Hf7TeO16 in P21, oxygen-site nitrogen (NO), under the most favorable growth conditions for the defect
functional: ML-r²SCAN with HSE06 band edges
remark: further charges may be stable
formation energy (EF = Eg/2): 2.60 eV

Zn3BeO4 in I-42m, oxygen-site nitrogen (NO)
functional: an ML model of the study of a defect (r²SCAN, against HSE06's band edges)
remark: further charges may be stable
ΔHf of the defect at EF = E_VBM + Eg/2 in its most favorable growth limit: 2.58 eV

Sr5Ta4O15 in P-3m1, tantalum vacancy (VTa), under the most favorable growth conditions for the defect
functional: ML-r²SCAN with HSE06 band edges
remark: further charges may be stable
formation energy (EF = Eg/2): 2.74 eV

Sc2Al4O9 in Pbam, oxygen interstitial (O_i), under the most favorable growth conditions for the defect
functional: ML-r²SCAN with HSE06 band edges
remark: further charges may be stable
formation energy (EF = Eg/2): 1.96 eV

PbO in Pbcm, Rb on Pb's site
functional: an ML model of the study of a defect (r²SCAN+rVV10, against HSE06's band edges, with one trapped carrier's self-interaction removed)
remark: further charges may be stable
ΔHf of the defect at EF = E_VBM + Eg/2 in its most favorable growth limit: 0.62 eV

CaGe2P2 in P42mc, phosphorus-site carbon (CP), under the most favorable growth conditions for the defect
functional: ML-r²SCAN with HSE06 band edges
remark: further charges may be stable
formation energy (EF = Eg/2): 2.50 eV

NaErS2 in R-3m, #166, Fe on the Er site, at the defect's most favorable μ limit
functional: ML-r²SCAN with HSE06 band edges
remark: further charges may be stable
formation energy (EF = Eg/2): 0.88 eV

magnesium monosulfide in P63mc, sulfur-site nitrogen (NS), under the most favorable growth conditions for the defect
functional: ML-r²SCAN with HSE06 band edges
remark: further charges may be stable
formation energy (EF = Eg/2): 1.50 eV

Cd2GeSiP4 in I-4, silicon-site indium (InSi), under the most favorable growth conditions for the defect
functional: ML-r²SCAN with HSE06 band edges
remark: further charges may be stable
formation energy (EF = Eg/2): 0.36 eV

Sr2YTaO6 in P21/c, Br on O's site, in the growth that favours it most
functional: ML-r²SCAN with HSE06 band edges
remark: further charges may be stable
formation energy (EF = Eg/2): 0.91 eV

Mg3Al2N4 in C2/c, hydrogen in an interstitial position (H_i)
functional: an ML model of the study of a defect (r²SCAN, against HSE06's band edges)
remark: further charges may be stable
ΔHf of the defect at EF = E_VBM + Eg/2 in its most favorable growth limit: 1.10 eV

MgCdS2 in P3m1, cadmium-site indium (InCd), under the most favorable growth conditions for the defect
functional: ML-r²SCAN+rVV10 with HSE06 band edges
remark: further charges may be stable
formation energy (EF = Eg/2): -0.34 eV

Ti2RhIrAs2 in Pm, arsenic-site germanium (GeAs), under the most favorable growth conditions for the defect
functional: ML-r²SCAN with HSE06 band edges
remark: further charges may be stable
formation energy (EF = Eg/2): -0.37 eV

LaGe3N5 in Pna21, lanthanum-site yttrium (YLa), under the most favorable growth conditions for the defect
functional: ML-r²SCAN with HSE06 band edges
remark: further charges may be stable
formation energy (EF = Eg/2): 0.30 eV

CdZn4Se4S in Imm2, cadmium-site dysprosium (DyCd)
functional: an ML model of the study of a defect (r²SCAN, against HSE06's band edges, with one trapped carrier's self-interaction removed)
remark: further charges may be stable
ΔHf of the defect at EF = E_VBM + Eg/2 in its most favorable growth limit: 0.84 eV

NdCuS2 in P21/c, Ca on Nd's site, in the growth that favours it most
functional: ML-r²SCAN with HSE06 band edges
remark: further charges may be stable
formation energy (EF = Eg/2): 0.02 eV